* LaRuZn [No. 189]: ML-r2SCAN, quasi-harmonic to first order αV/3 at 300 K (r2SCAN) 12.3 ×10⁻⁶ K⁻¹
* PdAsGe [No. 63], (010) facet: ML-DFT (r2SCAN) surface energy 0.63 J/m^2
* pseudobrookite ferric titanate, (011) facet, from the bulk band edges: ML-DFT (r2SCAN) ionisation energy 6.38 eV
* Gd2(CN2)NI [Cmmm]: ML-hybrid DFT (HSE06) predicted band gap 2.75 eV